Approximate values: calculated results with some random noise added.

Our approximate r²SCAN estimate of the energy on the substitutional site in the fifth atomic layer of Si relative to the main interface site for Bi in place of Ge or Si at the interface of Ge on Si(110) (1.59×10¹⁴ per cm²) is about 0.04 eV.
If you need the E(Ge site, interior of Ge) − E(main interface site) for nitrogen substituted for germanium or silicon at the interface of Ge grown on Si(001) (1.69×10¹⁴ atoms/cm²) (remark: another sort of site lies lower), approximate r²SCAN gives 0.52 eV.
Approximate r²SCAN predicts the ΔE (substituting for Ge in bulk Si0.5Ge0.5, relative to the main interface site) for Sb in place of Ge or Si at the interface of Si0.5Ge0.5 on Si(001) (1.69×10¹⁴ per cm²) (remark: the alloy is an ordered stand-in) to be 0.03 eV.
With exchange and correlation described by approximate r²SCAN, the interstitial energy in the Al0.25Ga0.75As interior with respect to the main interface site for Al0.25Ga0.75As on GaAs(001) with Cu incorporated interstitially at the interface (1.56×10¹⁴ atoms/cm²) is 0.0 eV.
Estimated energy on the Si site in the first atomic layer of Si0.75Ge0.25 relative to the main interface site for Pb substituting for Ge or Si at the Si/Si0.75Ge0.25(001) interface (1.66×10¹⁴ atoms/cm²) (remark: the alloy is an ordered stand-in) (approximate r²SCAN): about 0.08 eV.
With approximate HSE, the E(Ge site, interior of Ge) − E(main interface site) for In_Ge at the GaAs/Ge(001) heterointerface (1.55×10¹⁴ atoms/cm²) is 0.71 eV.
Note on silicon incorporated on aluminum, gallium or indium sites at the interface between In0.5Al0.5As and the In0.5Ga0.5As(001) substrate (1.44×10¹⁴ atoms/cm²): ΔE (substituting for Al in bulk In0.5Al0.5As, relative to the main interface site) with approximate r²SCAN is about 0.3 eV.
